| formula | space group | functional | electronic permittivity |
|---|---|---|---|
| orthorhombic MgZn₂Te₃ | Imm2 | ML-HSE06 | 6.4 |